ML estimates for materials that may not exist.

Calculations on Hf2RhAu (C2/m) with ML-HSE yield an estimated band gap of 0.0 eV. Calculations on the β-Al$_{1.25}$In$_{0.25}$Ga$_{0.5}$O$_{3}$/β-Ga$_{1.25}$Al$_{0.75}$O$_{3}$ heterojunction, strained to β-Al$_{0.5}$Ga$_{1.5}$O$_{3}$ (010) with an ML model of a dielectric-dependent hybrid + SOC (remark: this method failed a lab check) yield an electron barrier from the first layer into the second of 0.1 eV.